Approximate values from a learned model (not first-principles results):

Within ML-r2SCAN+rVV10, cubic BN(110) with a cubic NbRh3(100) overlayer (remark: this method failed a lab check) is found to have a work of separation per unit area of 2.57 J/m2.
cubic BaSnO3(100) with a trigonal ZrTe2(0001) overlayer was studied in ML-r2SCAN+rVV10 (remark: this method failed a lab check), where its work of separation per unit area equals 0.45 J/m2.
Within ML-r2SCAN+rVV10, cubic TiCoSb(110) with a tetragonal CuAlSe2(110) overlayer (remark: this method failed a lab check) is found to have a work of separation per unit area of 1.59 J/m2.
rhombohedral ZnSnF6(01-12) with an orthorhombic Ta5B6(010) overlayer was studied in ML-r2SCAN+rVV10 (remark: this method failed a lab check), where its work of separation per unit area equals 1.57 J/m2.
Within ML-r2SCAN+rVV10, orthorhombic MoO3(100) with a tetragonal ZnGeP2(101) overlayer (remark: this method failed a lab check) is found to have a work of separation per unit area of 0.54 J/m2.
hexagonal GaN(11-20) with a trigonal HfSe2(0001) overlayer was studied in ML-r2SCAN+rVV10 (remark: this method failed a lab check), where its work of separation per unit area equals 0.37 J/m2.
Within ML-r2SCAN+rVV10, monoclinic HgCdO2(100) with a cubic V3Ge(111) overlayer (remark: this method failed a lab check) is found to have a work of separation per unit area of 4.30 J/m2.
Pnnm OsAs2(010) on Aea2 Si2CN4(100) was studied in ML-r2SCAN+rVV10 (remark: this method failed a lab check), where its work of separation per unit area equals 1.01 J/m2.
Within ML-r2SCAN+rVV10, hexagonal LiNbO2(0001) with an orthorhombic ZrSi(010) overlayer (remark: this method failed a lab check) is found to have a work of separation per unit area of 0.80 J/m2.
Within ML-r2SCAN+rVV10, orthorhombic SrBi2Ta2O9(110) with a tetragonal Bi2O2Se(103) overlayer, fit 3 (remark: this method failed a lab check) is found to have a work of separation per unit area of 0.99 J/m2.
Within ML-r2SCAN+rVV10, cubic Cu(110) with a cubic Mo3Ga(110) overlayer, fit 2 (remark: this method failed a lab check) is found to have a work of separation per unit area of 4.42 J/m2.
Within ML-r2SCAN+rVV10, cubic SrTiO3(100) with a cubic Co2FeSi(100) overlayer (remark: this method failed a lab check) is found to have a work of separation per unit area of 2.79 J/m2.